{"formula": "Nb5Zn5Ag2Pd2", "sg": "No. 11", "xc": "ML-r²SCAN", "formation energy [eV per atom]": -0.18}
{"formula": "SmZn4Ni4Pd3", "sg": "No. 99", "xc": "ML-r²SCAN", "formation energy [eV per atom]": -0.39}